Properties predicted by machine learning for known or invented materials (not simulated directly)

When CaMgCl$_4$ (P2/c) is calculated with ML-DFT-r2SCAN, the elastic shear modulus is 14.5 GPa.

When ScHfC (Pmmn) is calculated with ML-DFT-r2SCAN, the elastic shear modulus is 82 GPa.

When Na2BaMnV2O8 (P-3) is calculated with ML-r²SCAN+U, the elastic shear modulus is 37.0 GPa.

When La2IrAgGe4 (Amm2) is calculated with ML-DFT-r2SCAN, the elastic shear modulus is 40.9 GPa.